Surrogate-model predictions for real and hypothetical materials (not simulated directly)

Task: estimate the ML-r2SCAN+rVV10 shifted to the HSE06 gap result for Te15H20O4Se [P-1].
Answer: direct absorption onset at α = 1 μm⁻¹ 1.57 eV

Q: What does ML-r2SCAN+rVV10 shifted to the HSE06 gap give for RbInSbH [P3m1]?
A: The direct absorption onset at α = 1 μm⁻¹ is 1.34 eV.

Q: What does ML-r2SCAN+U shifted to the HSE06 gap give for MgGa₂Mo₄As₄O₂₃ [P1]?
A: The direct absorption onset at α = 1 μm⁻¹ is 2.56 eV.

Task: estimate the ML-r2SCAN shifted to the HSE06 gap result for Rb₂Mo₂US₆ [C2/m].
Answer: direct absorption onset at α = 1 μm⁻¹ 1.70 eV

Q: What does ML-r2SCAN+rVV10 shifted to the HSE06 gap give for Ca₂TlGaTe₅ [Cmc2₁]?
A: The direct absorption onset at α = 1 μm⁻¹ is 1.03 eV.

Task: estimate the ML-r2SCAN shifted to the HSE06 gap result for ordered Zr₀.₈₇₅Ti₀.₁₂₅Mo₂O₈ [C2/m].
Answer: direct absorption onset at α = 1 μm⁻¹ 4.46 eV

Q: What does ML-r2SCAN+rVV10 shifted to the HSE06 gap give for Ba₅As₂O₂ [Fmmm]?
A: The direct absorption onset at α = 1 μm⁻¹ is 1.48 eV.

Q: What does ML-r2SCAN shifted to the HSE06 gap give for KLiPuS3 [Cmcm]?
A: The direct absorption onset at α = 1 μm⁻¹ is 1.94 eV.

Q: What does ML-r2SCAN+rVV10 shifted to the HSE06 gap give for C₂₄H₂₆N₄O₆S₂ [P-1]?
A: The direct absorption onset at α = 1 μm⁻¹ is 2.98 eV.

Task: estimate the ML-r2SCAN shifted to the HSE06 gap result for Ti4GeO10 [P-1].
Answer: direct absorption onset at α = 1 μm⁻¹ 3.89 eV

Task: estimate the ML-r2SCAN+U shifted to the HSE06 gap result for RbCr₂F₇ [P2/m].
Answer: direct absorption onset at α = 1 μm⁻¹ 5.33 eV

Task: estimate the ML-r2SCAN shifted to the HSE06 gap result for NaTl₃Ga₄P₂S₇O₉ [P2₁/c].
Answer: direct absorption onset at α = 1 μm⁻¹ 3.60 eV